Machine-learning estimates, not calculations

Task: estimate the estimated r2SCAN+rVV10 result for fcc Ag(100) on top of cubic La(100).
Answer: interface separation energy 2.05 J/m2

Task: estimate the estimated r2SCAN+rVV10 result for rhombohedral Bi4Se3(0001) on top of tetragonal Mo3B2(100).
Answer: interface separation energy 2.43 J/m2

Task: estimate the estimated r2SCAN+rVV10 result for cubic AcH2(110) on top of tetragonal InGaAs2(100) [zincblende (110)] (remark: this method failed a lab check: work of separation).
Answer: interface separation energy 1.57 J/m2

Q: What does estimated r2SCAN+rVV10 give for the interface between Mo(110) and Si-terminated 312 MAX-type Ti3SiC2(0001) (remark: this method has passed no lab check, and failed one on pairs that react)?
A: The work of interfacial separation per unit area is 4.69 J/m2.

Q: What does estimated r2SCAN+rVV10 give for hexagonal Nb2GaC(0001) on top of tetragonal NbTe4(111)?
A: The interface separation energy is 2.96 J/m2.

Q: What does estimated r2SCAN+rVV10 give for cubic LaPt2(111) on top of CsCl-type NdCd(111)?
A: The interface separation energy is 3.18 J/m2.

Q: What does estimated r2SCAN+rVV10 give for tetragonal KrF2(112) on top of tetragonal GeO2(100)?
A: The interface separation energy is 0.41 J/m2.

Task: estimate the estimated r2SCAN+rVV10 result for monoclinic Nb2Se(100) on top of CsCl-type LiTl(110).
Answer: interface separation energy 1.37 J/m2